Provenance: each value below was estimated by a machine-learned model emulating the named method, and none was calculated or measured. Some random noise has been added.

The ML-estimated HSE06 defect-pair binding energy (all species neutral, positive for attraction) for substitutional Zr on the Ca site next to the Se_F substitutional defect in fluorite CaF2 is about 5.54 eV.
The ML-estimated HSE06 defect-pair binding energy for interstitial Ta with one Hf atom in an interstitial position as its nearest neighbour in zinc-blende ZnS (remark: all defects neutral) is about 2.4 eV.
We report the ML-estimated HSE06 binding energy (drop in energy from two distant neutral defects to one neutral pair) for an extra Hf atom between lattice sites directly beside H at an interstitial site in rutile GeO2 as -0.7 eV.
As for Bi substituting for Ga and substitutional H on the P site on neighbouring sites in zinc-blende GaP (remark: all defects neutral), the binding energy with ML-estimated HSE06 comes out at 3.04 eV.
Checked the ML-estimated HSE06 binding energy (energy released when two neutral defects form a neutral pair) for one vanadium atom in place of a host Zr atom and the Ni interstitial in adjacent positions in the ZrO2 (P21/c) lattice and got 0.5 eV.
Within the ML-estimated HSE06 approximation, the pair binding energy for substitutional Ba on the W site adjacent to one Pt atom in an interstitial position in bulk 2H-WSe2 (remark: all defects neutral) takes the value 1.5 eV.
For ZnTe containing S on the Te sublattice and one Ru atom in place of a host Zn atom as nearest neighbours, ML-estimated HSE06 gives the pair stabilization energy (energy saved by combining two neutral defects into a neutral complex) as about 0.3 eV.
Method: ML-estimated HSE06; property: neutral-pair binding energy; structure: the 1NN complex of the Bi-on-O substitution with Si occupying one La site in hexagonal La2O3; value: 3.9 eV.
With the ML-estimated HSE06 functional, the binding energy (separated minus paired, all defects neutral) for the nearest-neighbour configuration of interstitial Au and the Li-on-Zn substitution in zinc-blende ZnTe works out to 1.5 eV.
Note on a pair of adjacent defects in monolayer MoS2 comprising Sb occupying one S site and Nb on the Mo sublattice: association energy (energy released on pairing, with all species neutral) with ML-estimated HSE06 is 0.19 eV.
The ML-estimated HSE06 value of the defect-pair binding energy (all species neutral, positive for attraction) for one Ba atom in place of a host Be atom directly beside a single Cu atom replacing Be in wurtzite BeO is 1.28 eV.
[ML-estimated HSE06] The complex binding energy (sum of the two neutral formation energies minus that of the neutral pair) for the first-neighbour pair formed by the Hf-on-W substitution and a vacancy on the Se sublattice in monolayer WSe2 is 0.6 eV.
For O at an interstitial site paired with S substituting for O at nearest-neighbour distance in α-Al2O3 (remark: all defects neutral), we find the ML-estimated HSE06 defect-defect binding energy to be 0.4 eV.
